Learned estimates of DFT results for materials that may not exist (not simulated directly):

Q: What does ML-r2SCAN shifted to the HSE06 gap give for triclinic KMgF<sub>6</sub> (P-1, no. 2)?
A: The photon energy hν at the 10 per micron onset of direct absorption is 3.45 eV.

Task: estimate the ML-DFT (r2SCAN) result for cubic Mg<sub>3</sub>CrSe<sub>4</sub> (Pm-3m, no. 221).
Answer: bare Drude plasma energy 2.54 eV

Q: What does ML-DFT (r2SCAN) give for tetragonal Rh<sub>2</sub>Co<sub>2</sub>Pd (P4/mbm, no. 127)?
A: The ε<sub>2</sub> at 1.5 eV excluding the intraband (Drude) term is 40.3.

Q: What does ML-hybrid DFT (HSE06) give for orthorhombic LuSCl (Pmmn, no. 59)?
A: The bandgap calculated with spin–orbit coupling (SOC) is 3.80 eV.

Q: What does ML-DFT (r2SCAN) give for orthorhombic ordered Cs<sub>0.5</sub>K<sub>0.5</sub>C (Ama2, no. 40)?
A: The first-moment Debye temperature is 516 K.

Q: What does ML-DFT (r2SCAN) give for monoclinic Ta<sub>15</sub>Co<sub>8</sub>Sn<sub>5</sub>Ru<sub>12</sub> (P2/c, no. 13)?
A: The largest principal value of ω<sub>p</sub> is 2.28 eV.

Task: estimate the ML-DFT (r2SCAN) result for hexagonal LaZrPt<sub>8</sub>B<sub>2</sub> (P6/mmm, no. 191).
Answer: ε<sub>2</sub> at 1.25 eV excluding the intraband (Drude) term 32.6

Q: What does ML-DFT (r2SCAN) give for hexagonal Y<sub>3</sub>Si<sub>3</sub>PdCuAg (P-6, no. 174)?
A: The reflectance (λ = 450 nm) is 44.3 %.

Task: estimate the ML-DFT (r2SCAN) result for Tl2Ag2MnO6 (C2/m).
Answer: volume per atom 14.8 Å³ per atom

Task: estimate the ML-DFT (r2SCAN) result for tetragonal SrPd<sub>2</sub>AlSn (P4/nmm, no. 129).
Answer: hyperbolic window width 0.000 eV

Q: What does ML-r2SCAN+rVV10 give for tetragonal Y<sub>2</sub>Pt<sub>2</sub>Te (P4/mbm, no. 127)?
A: The mean acoustic wave velocity is 1.92 km/s.

Task: estimate the ML-r2SCAN+U result for Cu3O2F2 (P21/c).
Answer: mean acoustic wave velocity 2.74 km/s